Estimates for ideal, clean interfaces

We ran ML-predicted r2SCAN+rVV10 on Ag(111) on MgSiAs2(001) (remark: this method failed a lab check: work of separation) and found that its separation work is 1.2 J/m^2.
We ran ML-predicted r2SCAN+rVV10 on Mo(100) on AuSn(0001) and found that its separation work is 3.4 J/m^2.
When P-3m1 CaMg2Bi2(10-11) on P42/mnm MnF2(101) is calculated with ML-predicted r2SCAN+rVV10, the separation work is 0.8 J/m^2.
We ran ML-predicted r2SCAN+rVV10 on Al(001) on RuB2(110) (ruthenium diboride structure) (remark: this method has passed no lab check, and failed one on pairs that react) and found that its ideal work of separation (W_sep) is 2.9 J/m^2.
We ran ML-predicted r2SCAN+rVV10 on Nb3Ge(111) on MnPd(110) and found that its separation work is 3.3 J/m^2.
We ran ML-predicted r2SCAN+rVV10 on W2B(001) on Ce2N2Se(01-11) (remark: this method failed a lab check: work of separation) and found that its separation work is 3.1 J/m^2.
When Mo3Si(100) on Hf(10-11) is calculated with ML-predicted r2SCAN+rVV10, the separation work is 4.4 J/m^2.
We ran ML-predicted r2SCAN+rVV10 on Cu6Sn5(100) on PtAl(110) and found that its separation work is 2.6 J/m^2.
When Pm-3m TiRu(100) on P3121 BaZnO2(01-12) is calculated with ML-predicted r2SCAN+rVV10 (remark: this method failed a lab check: work of separation), the separation work is 2.6 J/m^2.
We ran ML-predicted r2SCAN+rVV10 on CsF(100) on AgSbF6(100) and found that its separation work is 0.6 J/m^2.
We ran ML-predicted r2SCAN+rVV10 on Ni2In3(01-11) on SiC(100) [F-43m] (remark: this method failed a lab check: work of separation) and found that its separation work is 3.4 J/m^2.
We ran ML-predicted r2SCAN+rVV10 on P63/mmc YSF(0001) on P-3m1 Ac2O3(0001) and found that its separation work is 1.4 J/m^2.